(111)-oriented orthorhombic Nb₃Co₂Pd surface in Cmmm by ML-r²SCAN => workfunction 4.10 eV
tetragonal BaCa₃Sc₂Mg₂Ge₄H₃ in P4/nmm by ML-r²SCAN => predicted band gap 0.00 eV
orthorhombic Pr₄CoPt₈ in Pmm2 by ML-r²SCAN => shear modulus 45.6 GPa
SrCo9B4Ir3Rh6 in Pm by ML-r²SCAN => shear modulus 82 GPa
face-centered cubic palladium, isolated La solute atom by ML-r²SCAN => solution energy referenced to the solute's elemental chemical potential -2.61 eV
MnCo2Ni9 in P4/mmm by ML-r²SCAN => bulk modulus 208 GPa
glassy HfTaScOx (Hf:Ta:Sc = 43:38:19) by ML-r2SCAN+rVV10 (remark: a learned potential made the glass) => E 124 GPa
IrO₂(100) deposited on PbSe(100) by ML-r2SCAN+rVV10 with HSE06 band edges (remark: this method failed a lab check) => electron barrier height 0.08 eV
orthorhombic ScAl₂FeSe₄O₂ in C222₁ by ML-DD-r2SCANH with spin-orbit coupling => predicted band gap 1.72 eV
orthorhombic Cd₂GeAs₄ in Pnma, F in an interstitial position (Fᵢ) by an ML model of the study of a defect (r2SCAN, against HSE06's band edges) (remark: further charges may be stable) => defect formation energy at mid-gap under the most favorable growth conditions 0.87 eV
(001)-oriented monoclinic Sb₅O₅S₂ surface in C2/m by ML-r²SCAN => surface formation energy 0.13 J m-2
Ba0.5Pb0.5SnO3/YInO3 on SrTiO3(001) by an ML model of a dielectric-dependent hybrid with spin–orbit coupling (remark: this method failed a lab check) => ΔE_c (YInO₃ relative to Ba₀.₅Pb₀.₅SnO₃) 1.75 eV